According to ML-r²SCAN, KRbPtF6 [P4bm] (at 300 K) has a median phonon scattering time for heat-carrying modes of 3.44 ps.